Output of a DFT surrogate for real and hypothetical materials

We ran ML-r2SCAN+rVV10 on the Nb2NiSe6 bilayer (remark: this method failed a lab check) and found that its work of adhesion (Wad) is 0.347 J/m2.
We ran ML-r2SCAN+rVV10 with HSE06 band edges on rhombohedral RbNdO2 (0001) on top of tetragonal Li2CN2 (100) (remark: 4f levels left out) and found that its barrier height for holes going from the film to the substrate is 3.40 eV.
When a pair of Ir_Ta and Ta_Ir antisite defects in Ir2Ta (space group Cmcm, orthorhombic) (charge: 0) is calculated with ML-r2SCAN, the formation energy of a pair of neighbouring anti-site defects is 2.24 eV.
When a-Ga25Sb18Se57 is calculated with ML-r2SCAN+D3 (remark: a learned potential made the glass), the formation energy is -0.43 eV/atom.